Estimates from a network trained on simulations for materials that may not exist

We ran ML-r²SCAN+rVV10 on a-Ge₁₂Te₆₆S₂₂ (remark: a learned potential made the glass) and found that its Young's modulus is 18.7 GPa.
We ran ML-r²SCAN+rVV10 on a-(HfO₂)₀.₆₉(SiO₂)₀.₂₄(SrO)₀.₀₇ (remark: a learned potential made the glass) and found that its Young's modulus is 115 GPa.
We ran ML-r2SCAN on amorphous Fe62Co23B15 (remark: a learned potential made the glass; the modulus is about 15% above a fully relaxed glass's) and found that its Young's modulus is 167 GPa.
We ran ML-r²SCAN+rVV10 on a-(Ta₂O₅)₀.₆(HfO₂)₀.₄ (remark: a learned potential made the glass) and found that its Young's modulus is 102 GPa.
When a-(SiO₂)₀.₉₁₃(Al₂O₃)₀.₀₈₇ is calculated with ML-r²SCAN+rVV10 (remark: a learned potential made the glass), the Young's modulus is 72 GPa.
We ran ML-r²SCAN+rVV10 on a-(CaO)₀.₄₉₁(Ta₂O₅)₀.₁₈₉(HfO₂)₀.₂₅₂(Lu₂O₃)₀.₀₆₉ (remark: a learned potential made the glass) and found that its Young's modulus is 95 GPa.
When a-(SiO₂)₀.₇₀₁(Li₂O)₀.₁₆₉(P₂O₅)₀.₁₃ is calculated with ML-r²SCAN+rVV10 (remark: a learned potential made the glass), the Young's modulus is 59 GPa.
We ran ML-r²SCAN+rVV10 on amorphous Ni₇₁Si₂₉ alloy (2.645 g/cm3) (remark: a learned potential made the glass) and found that its Young's modulus is 180 GPa.
When amorphous Si70Mg11P10Al9 oxide is calculated with ML-r²SCAN+rVV10 (remark: a learned potential made the glass), the Young's modulus is 69 GPa.
We ran ML-r²SCAN+rVV10 on a-(ZnO)₀.₇₉₈(In₂O₃)₀.₀₉₃(ZrO₂)₀.₁₀₉ (remark: a learned potential made the glass) and found that its Young's modulus is 99 GPa.
We ran ML-r²SCAN+rVV10 on a-As₄₀S₆₀ (at.%) (remark: a learned potential made the glass) and found that its Young's modulus is 14.2 GPa.
We ran ML-r²SCAN+rVV10 on a-(In₂O₃)₀.₇₂₄(SnO₂)₀.₂₇₆ (remark: a learned potential made the glass) and found that its Young's modulus is 112 GPa.
When a-Ge₁₄Sb₁₅Te₁₅Se₅₆ is calculated with ML-r²SCAN+rVV10 (remark: a learned potential made the glass), the Young's modulus is 16.7 GPa.
We ran ML-r²SCAN+rVV10 on a-(HfO₂)₀.₉₇(ZrO₂)₀.₀₃ (remark: a learned potential made the glass) and found that its Young's modulus is 152 GPa.
We ran ML-r²SCAN+rVV10 on a-(SiO₂)₀.₆₉₃(B₂O₃)₀.₁₈₃(Y₂O₃)₀.₁₂₄ (remark: a learned potential made the glass) and found that its Young's modulus is 62 GPa.
We ran ML-r²SCAN+rVV10 on amorphous Hf39Y29Mg19P13 oxide (remark: a learned potential made the glass) and found that its Young's modulus is 119 GPa.